Machine-learning estimates, not calculations

crystal & theory & remark & work of interfacial separation [J m⁻²] \\
\hline
Fdd2 Y3Ge5(010) on P3221 SiO2(10-10) & surrogate r²SCAN+rVV10 & this method failed a lab check: work of separation & 2.6 \\
film of zinc-blende BeTe(110) on rhombohedral CaSnF₆(01-12) & surrogate r²SCAN+rVV10 & - & 0.8 \\
film of hexagonal Ta₃AlC₂(0001) on cubic Fe₄N(111) & surrogate r²SCAN+rVV10 & - & 5.3 \\
film of cubic Laves phase YNi₂(100) on tetragonal TaP(001) & surrogate r²SCAN+rVV10 & - & 4 \\
R-3m Bi(01-12) on Cmcm Hf3AlN(001) & surrogate r²SCAN+rVV10 & - & 2.1 \\
Fd-3m ZnGa2O4(100) on Pbcm CaNb2O4(100) & surrogate r²SCAN+rVV10 & - & 2.1 \\
film of tetragonal Si₃Ge(112) [diamond structure (110)] on tetragonal CuBSe₂(101) & surrogate r²SCAN+rVV10 & - & 1.4 \\
film of tetragonal BaNb₄O₆(100) on orthorhombic LaAsTe(001) & surrogate r²SCAN+rVV10 & this method failed a lab check: work of separation & 2.1 \\
Fm-3m NdTe(100) on R-3m Bi2Te2Se(0001) & surrogate r²SCAN+rVV10 & this method failed a lab check: work of separation & 0.5 \\
film of rhombohedral PdCoO₂(0001) on C49 ZrSi₂(021) & surrogate r²SCAN+rVV10 & - & 5 \\
film of cubic CoGa(111) on hcp Lu(0001) & surrogate r²SCAN+rVV10 & - & 4.4 \\
P4/nmm Ta2Se(001) on Pnma SrRuO3(010) & surrogate r²SCAN+rVV10 & - & 0.7 \\